Surrogate-model predictions for real and hypothetical materials (not calculations).

With ML-r2SCAN+rVV10, we obtain for AuPoRb (space group Pmma, #51) an average lattice thermal conductivity κL at 300 K without isotope scattering (Boltzmann transport equation, r2SCAN) of 0.53 W/(m·K).
With ML-r2SCAN+rVV10 with HSE06 band edges, we obtain for a Rh(111) contact to ML HfS2 (remark: this method failed a lab check) a Schottky barrier Φn of 0.55 eV.
Calculations on amorphous Zn37Sn34In24Ge5 oxide with ML-r2SCAN+rVV10 (remark: a learned potential made the glass) yield a mass per unit volume of 6.31 g/cm3.
Calculations on an Au(111) contact to ML α-In2Se3 (tetrahedral In down) with ML-r2SCAN+rVV10 with HSE06 band edges (remark: this method failed a lab check) yield a Schottky barrier Φn of 0.56 eV.
With ML-r²SCAN, we obtain for the (10-10) surface of Ba2Au6Sn intermetallic (space group P-3m1, #164) a γ_surf of 0.57 J m⁻².
Calculations on the tin magnesium carbide Sn2Mg2C3 (space group R-3m, #166) with ML-HSE yield an estimated E_gap of 0.81 eV.
Calculations on the (112) surface of BaSrSn intermetallic (space group Pnma, #62) (from the bulk band edges) with ML-HSE yield an E_vac − E_VBM of 2.81 eV.
With ML-r2SCAN+rVV10, we obtain for a 1T-TaSe2 contact to ML MoSe2 a work of adhesion W_adh for rigid separation of 0.30 J m⁻².
Calculations on the Ga0.4375Al0.5625Sb–In0.125Al0.5625Ga0.3125Sb heterointerface on a (001) AlSb substrate with ML-HSE06 + SOC (remark: this method failed a lab check) yield a CBO (In0.125Al0.5625Ga0.3125Sb relative to Al0.5625Ga0.4375Sb) of 0.04 eV.
Calculations on As2MnO8 (space group C2/c, #15) (T = 300 K) with ML-r2SCAN+U yield an isotopically pure κph of 7.4 W/(m·K).
Calculations on Al0.6875Ga0.3125N/In0.0625Al0.1875Ga0.75N on GaN(10−10) with ML-HSE06 + SOC (remark: this method failed a lab check) yield a VBO (Al0.6875Ga0.3125N relative to In0.0625Al0.1875Ga0.75N) of -0.32 eV.
With an ML model of the study of a defect (r2SCAN, against HSE06's band edges), we obtain for interstitial Cd in SiB3 (space group Imma) (remark: further charges may be stable) a defect formation energy for a midgap Fermi level, minimized over the allowed atomic chemical potentials of 3.00 eV.
With ML-r²SCAN, we obtain for La2Ta3Ni12Sn2P9 (space group I4/mmm) a formation energy per atom of -0.73 eV atom⁻¹.
Calculations on a Pt dopant on a Si site (Pt_Si) in Ag6O8SSi (space group I4_1/amd, #141) with an ML model of the study of a defect (r2SCAN, against HSE06's band edges) (remark: further charges may be stable) yield a defect formation energy for a midgap Fermi level, minimized over the allowed atomic chemical potentials of 3.14 eV.
Calculations on a-Hf17As9Sb6S68 with ML-r2SCAN+rVV10 (remark: a learned potential made the glass) yield an energy of formation of -0.71 eV atom⁻¹.
With ML-RPBE, we obtain for the (001) surface of Ac9As5O5 (space group P4/n, #85) a ΔE_N (RPBE) of -0.31 eV.
With ML-r2SCAN+U, we obtain for the (10-11) surface of rhodium chromium oxide RhCr7O12 (space group P3, #143) a γ_surf of 1.91 J m⁻².
With ML-r2SCAN+rVV10 with HSE06 band edges, we obtain for F-43m BP(110) on I-42d CuGaS2(110) a VBO (BP relative to CuGaS2) of 0.53 eV.
With ML-r²SCAN, we obtain for the (010) surface of indium niobium oxide InNbO3 (space group P-1, #2) a γ_surf of 0.18 J m⁻².
With ML-r2SCAN+rVV10, we obtain for Cl45Li10Na6Np5Rb9 (space group I-4, #82) a CBM effective mass of 30 m_0.
With ML-r²SCAN, we obtain for AlCGeZr3 (space group Pm-3m, #221) a shear modulus μ of 69 GPa.
Calculations on a-Al2O3 with a crystalline Zr3Nb metal gate, interfacial oxygen 7 nm⁻² with ML-r²SCAN (remark: a learned potential made the glass; this method failed a lab check) yield an effective gate work function φm,eff of 3.48 eV.
Calculations on P in Rh at 500 K with ML-r²SCAN yield a grain boundary segregation free energy of -1.50 eV.
With ML-HSE06 on a learned potential's paths, we obtain for migration of the K vacancy in potassium selenide K2Se3 (space group Cmc2_1, #36) (ion charge: 1, path: the easiest) an Em of 0.36 eV.